Surrogate-model predictions

P6_3/mmc PdTe(10-11) on top of Pmmn RuB2(100); ML-estimated r2SCAN+rVV10; work of separation (WoS) 2.54 J/m2
P4/mmm TaRu(111) on top of Pnnm CaCl2(010); ML-estimated r2SCAN+rVV10 (remark: this method failed a lab check: work of separation); work of separation (WoS) 1 J/m2
C2/c CaAl4O7(110) on Pna21 BeSiN2(100); ML-estimated r2SCAN+rVV10; work of separation (WoS) 2.17 J/m2
P4_2/mnm TaO2(100) on top of F-43m LiZnN(100); ML-estimated r2SCAN+rVV10 (remark: this method failed a lab check: work of separation); work of separation (WoS) 0.95 J/m2
Im-3m Mo(100) on P6/mmm FeSn(20-21); ML-estimated r2SCAN+rVV10; work of separation (WoS) 3.51 J/m2
Pm-3m SmRh(110) on top of I4/mmm Cs2HgO2(001); ML-estimated r2SCAN+rVV10 (remark: this method failed a lab check: work of separation); work of separation (WoS) 1.03 J/m2
Amm2 BaTiO3(010) on top of P31c Si3N4(10-10); ML-estimated r2SCAN+rVV10; work of separation (WoS) 2.46 J/m2
Fd-3m Ge(111) on F-43m GaAs(111)B; ML-estimated r2SCAN+rVV10; work of separation (WoS) 1.6 J/m2
Fm-3m YB12(111) on top of P6/mmm HfB2(0001); ML-estimated r2SCAN+rVV10; work of separation (WoS) 8.73 J/m2
R-3m NaInSe2(10-14) on top of P4/nmm SrHCl(001); ML-estimated r2SCAN+rVV10; work of separation (WoS) 0.6 J/m2
Pm-3m RuAl(111) on P63/mmc Ti3AlC2(0001); ML-estimated r2SCAN+rVV10; work of separation (WoS) 5.02 J/m2
P4_2/mnm IrO2(101) on top of P6_3/mmc Ru(10-10); ML-estimated r2SCAN+rVV10; work of separation (WoS) 4.21 J/m2
Fm-3m CaF2(110) on top of Pnma SnS(100); ML-estimated r2SCAN+rVV10; work of separation (WoS) 0.4 J/m2
P-3m1 Nd2O2Se(0001) on top of P-3m1 TiS2(0001); ML-estimated r2SCAN+rVV10; work of separation (WoS) 0.56 J/m2
Cmcm ZrSi(010) on top of Pnma NaMgF3(010); ML-estimated r2SCAN+rVV10 (remark: this method failed a lab check: work of separation); work of separation (WoS) 0.66 J/m2
P6_3/mmc NbSe2(0001) on top of P6_3/mmc CuS(0001); ML-estimated r2SCAN+rVV10; work of separation (WoS) 0.9 J/m2
P4_2/nmc ZrO2(001) on top of Pnma SrCO3(101); ML-estimated r2SCAN+rVV10; work of separation (WoS) 0.9 J/m2
Cmcm BaZnOS(010) on top of Cmc2_1 BaZnF4(010); ML-estimated r2SCAN+rVV10; work of separation (WoS) 0.45 J/m2
P6_3mc ZnO(0001)A on top of R-3c Cr2O3(01-12); ML-estimated r2SCAN+rVV10; work of separation (WoS) 1.24 J/m2
Pnma NiGe(101) on top of P-4m2 AlInP2(112) [zincblende (110)]; ML-estimated r2SCAN+rVV10 (remark: this method failed a lab check: work of separation); work of separation (WoS) 1.67 J/m2
Fm-3m HfN(100) on top of P2_1/m MoTe2(001); ML-estimated r2SCAN+rVV10; work of separation (WoS) 1.44 J/m2
Pa-3 PdSb2(111) on P6/mmm CoSn(0001); ML-estimated r2SCAN+rVV10; work of separation (WoS) 2.75 J/m2
Fm-3m Li3Sb(100) on top of F-43m InSb(100); ML-estimated r2SCAN+rVV10; work of separation (WoS) 1.49 J/m2
F-43m CdSe(110) on P-4m2 CdZnTe2(100) [zincblende (110)]; ML-estimated r2SCAN+rVV10; work of separation (WoS) 0.87 J/m2